Within ML-DFT-HSE06, MgAs<sub>2</sub>O<sub>6</sub> (Pnnm) is found to have an estimated smallest direct gap including spin–orbit coupling (SOC) of 4.55 eV.
xilingolite (Pb<sub>3</sub>Bi<sub>2</sub>S<sub>6</sub>) was studied in ML-r2SCAN+rVV10, where its estimated smallest direct gap including spin–orbit coupling (SOC) equals 0.37 eV.
Within ML-r2SCAN+rVV10, MgCa2Te3 (P-3m1) is found to have an estimated smallest direct gap including spin–orbit coupling (SOC) of 2.64 eV.
CsTl<sub>3</sub>Br<sub>8</sub> (P-3m1) was studied in ML-DFT-HSE06, where its estimated smallest direct gap including spin–orbit coupling (SOC) equals 2.41 eV.
Mg<sub>5</sub>Sb<sub>2</sub>TeSe (P4/mmm) was studied in ML-r2SCAN+rVV10, where its estimated smallest direct gap including spin–orbit coupling (SOC) equals 1.05 eV.
Within ML-DFT-HSE06, K<sub>2</sub>La<sub>2</sub>CeO<sub>6</sub> (C2/m) is found to have an estimated smallest direct gap including spin–orbit coupling (SOC) of 4.25 eV.
Within ML-DFT-r2SCAN, Ba<sub>2</sub>Na<sub>3</sub>Hg<sub>3</sub>As<sub>3</sub>O<sub>15</sub> (C2) is found to have an estimated smallest direct gap including spin–orbit coupling (SOC) of 2.41 eV.
YPaS<sub>4</sub> (P4/mmm) was studied in ML-r2SCAN+rVV10, where its estimated smallest direct gap including spin–orbit coupling (SOC) equals 0.80 eV.
MgSiTe3 (P-31m) was studied in ML-r2SCAN+rVV10, where its estimated smallest direct gap including spin–orbit coupling (SOC) equals 1.25 eV.
Within ML-DFT-HSE06, Fr<sub>7</sub>KPo<sub>4</sub>Br<sub>24</sub> (Fm-3m) is found to have an estimated smallest direct gap including spin–orbit coupling (SOC) of 2.49 eV.
Li<sub>2</sub>BeCl<sub>4</sub> (I-42m) was studied in ML-r2SCAN+rVV10, where its estimated smallest direct gap including spin–orbit coupling (SOC) equals 6.70 eV.
Rb<sub>2</sub>YPuO<sub>6</sub> (Fm-3m) was studied in ML-DFT-HSE06, where its estimated smallest direct gap including spin–orbit coupling (SOC) equals 2.90 eV.